Machine-learning estimates, not calculations

A pair made of Mo at the Ga position and a Li interstitial (Mo_Ga–Li_i) in β-Ga2O3 was studied in surrogate HSE (remark: shallow levels aren't counted), where its E(3+/2+) - E_VBM equals 1.7 eV.